Approximate values from a learned model

Crystal  Space group  Method  Colour parameter L*
orthorhombic Pt₄Se  Fdd2, No. 43  ML-r2SCAN meta-GGA  82.7